1. PbGe(PO4)2 (C2/c, monoclinic): ML-r2SCAN shifted to the HSE06 gap refractive index at 589 nm 1.81
2. CsHg2I5 (P2_1/m, monoclinic): ML-r2SCAN+rVV10 shifted to the HSE06 gap refractive index at 589 nm 2.43
3. Ag2ZnO4 (I4_1/amd, tetragonal): ML-r2SCAN shifted to the HSE06 gap refractive index at 589 nm 2.87
4. CsNi2S3 (P-3m1, trigonal): ML-r2SCAN shifted to the HSE06 gap refractive index at 589 nm 3.45
5. KAg3F4 (I-42m, tetragonal): ML-r2SCAN+rVV10 shifted to the HSE06 gap refractive index at 589 nm 1.82
6. C12H16N6O20Zn (P-1, triclinic): ML-r2SCAN+rVV10 shifted to the HSE06 gap refractive index at 589 nm 1.88
7. Cs3ScSb2O6 (P1, triclinic): ML-r2SCAN shifted to the HSE06 gap refractive index at 589 nm 1.89
8. KTlCdBr6 (P312, trigonal): ML-r2SCAN+rVV10 shifted to the HSE06 gap refractive index at 589 nm 2.05
9. Li4Se2O6 (C2/m): ML-r2SCAN shifted to the HSE06 gap refractive index at 589 nm 1.75
10. KMoO3Br (Cmcm, orthorhombic): ML-r2SCAN shifted to the HSE06 gap refractive index at 589 nm 2.04
11. NaAc4Cr3S11 (C2/c): ML-r2SCAN shifted to the HSE06 gap refractive index at 589 nm 3.04
12. Mg3In2S6 (P2_1/m, monoclinic): ML-r2SCAN shifted to the HSE06 gap refractive index at 589 nm 2.33